Estimates, from a fitted model

Meanwhile, the ML-estimated tensile modulus of hexagonal AlC4GeZr6 [P63/mmc] is 231 GPa.